Estimates for ideal, clean interfaces

## MgB2 (10-11) on a cubic ZrO2 (111) substrate
estimated r2SCAN+rVV10 results
remark: this method failed a lab check: work of separation
interface separation energy: 1.31 J/m^2

## RbF (100) on a TlInSe2 (110) substrate
estimated r2SCAN+rVV10 results
interface separation energy: 0.24 J/m^2

## Ir4Si5 (001) on an Au (100) substrate
estimated r2SCAN+rVV10 results
interface separation energy: 2.76 J/m^2

## I41/amd YSi2(001) on Fd-3m LaRu2(111)
estimated r2SCAN+rVV10 results
interface separation energy: 3.01 J/m^2

## Nb2AlC (0001) on a Bi2Te3 (0001) substrate
estimated r2SCAN+rVV10 results
remark: this method failed a lab check: work of separation
interface separation energy: 2.41 J/m^2

## Y3Ge5 (010) on a Nb2GaC (0001) substrate
estimated r2SCAN+rVV10 results
interface separation energy: 3.24 J/m^2

## LaPd3 (100) on a RbN3 (112) substrate
estimated r2SCAN+rVV10 results
remark: this method failed a lab check: work of separation
interface separation energy: 0.67 J/m^2

## YZn (110) on a SmRh (111) substrate
estimated r2SCAN+rVV10 results
interface separation energy: 2.86 J/m^2

## Mo3Si (100) on a tetragonal MoO2 (001) substrate
estimated r2SCAN+rVV10 results
interface separation energy: 3.39 J/m^2

## NiSi (011) on a CoAl (100) substrate
estimated r2SCAN+rVV10 results
interface separation energy: 5.04 J/m^2

## Fe4N (100) on a LaBi (100) substrate
estimated r2SCAN+rVV10 results
interface separation energy: 1.99 J/m^2

## Pm-3m RuAl(110) on I4/mcm SrS2(001)
estimated r2SCAN+rVV10 results
remark: this method failed a lab check: work of separation
interface separation energy: 2.65 J/m^2

## ZrPtGe (001) on a GdTaO4 (010) substrate
estimated r2SCAN+rVV10 results
remark: this method failed a lab check: work of separation
interface separation energy: 1.19 J/m^2

## BaSnO3 (110) on a BiInO3 (010) substrate
estimated r2SCAN+rVV10 results
interface separation energy: 2.55 J/m^2

## P42/mnm MnF2(100) on P-3m1 SrMg2Bi2(0001)
estimated r2SCAN+rVV10 results
interface separation energy: 0.83 J/m^2

## Bi2OS2 (001) on a Nd2O2Se (01-11) substrate
estimated r2SCAN+rVV10 results
interface separation energy: 0.69 J/m^2

## Hf3Ge (100) on a Pd7Se4 (100) substrate
estimated r2SCAN+rVV10 results
interface separation energy: 4.3 J/m^2

## Pm-3m HoMg(100) on R-3m Sb(0001)
estimated r2SCAN+rVV10 results
interface separation energy: 1.85 J/m^2

## Al (100) on a Co2AlSi2 (01-11) substrate
estimated r2SCAN+rVV10 results
interface separation energy: 2.88 J/m^2

## MgPd (100) on an AgCl (100) substrate
estimated r2SCAN+rVV10 results
remark: this method failed a lab check: work of separation
interface separation energy: 1.25 J/m^2

## Y(0001) on TiSi(110) (FeB structure)
estimated r2SCAN+rVV10 results
remark: this method has passed no lab check, and failed one on pairs that react
work of interfacial separation per unit area: 2.58 J/m^2

## Im-3m Ir3Ge7(100) on R-3m KPrS2(10-14)
estimated r2SCAN+rVV10 results
remark: this method failed a lab check: work of separation
interface separation energy: 0.88 J/m^2

## NbP (101) on a CoGe2 (110) substrate
estimated r2SCAN+rVV10 results
interface separation energy: 3.15 J/m^2

## Cu3Sn (100) on an IrGe (011) substrate
estimated r2SCAN+rVV10 results
interface separation energy: 2.46 J/m^2